Estimates, from a fitted model

For each compound: ML-estimated atomic volume [Å³]; ML-estimated enthalpy of formation [eV per atom]
Cu9Na6P8Se32 = 24 -0.39
B2HoPd2Rh4 = 13.4 -0.60
YCsTe2O6 = 18.8 -2.05
K2Mn2Be3Cl12 = 25 -1.83
LaKC2O6 = 13.4 -2.42
TaFeH3C4O4 = 13.0 -0.93
Rb3Ba4C3O9F5 = 17.1 -2.80
PrPdSb = 24 -1.18
As2H7C6SI = 14.5 0.09
orthorhombic MgK2S2 [Ibam] = 27 -1.54
Cd0.9Cu0.1O = 13.3 -1.24
GaNO4 = 13.2 -0.95
Te2Se = 31 -0.03
Ru7Mo3Sr6O26 = 12.9 -2.04
Zn3ZrSb5 = 24 -0.35
Hg6Ba = 26 -0.29
hexagonal Ca5As3ClO12 [P63/m] = 14.1 -2.64
NaFeC2O6 = 10.6 -1.70
triclinic AgLi5H8N2Cl2 [P-1] = 11.3 -0.71
Na3As2H10CCl2O11 = 11.7 -1.31
CaLa2GeO6 = 13.3 -3.26
CS3BrO6 = 16.7 -0.89
Yb2Ge2Cd = 22 -0.67
Cu6Ho3P5S11 = 18.8 -0.89
HgAsSeO3F7 = 14.8 -1.61
Ba7H4IFO2 [P-1] = 26 -1.73
Fe3Zn4S7 = 19.3 -0.82
hexagonal AlFe2As3O12 [P63/m] = 12.8 -1.78
CsTbSe2 [R-3m] = 32 -2.00
Ga2SnGeTe6 = 31 -0.31
BiFeNa2F7 = 13.9 -2.62
Co12YGe6 = 12.8 -0.31